ML-DFT-r2SCAN predicts that CaSi<sub>3</sub> [P2/m] has an imaginary relative permittivity (2nk) at 633 nm of 17.6.

ML-DFT-r2SCAN gives ZrPd<sub>3</sub>Ni<sub>4</sub> [Immm] an imaginary relative permittivity (2nk) at 633 nm of 26.3.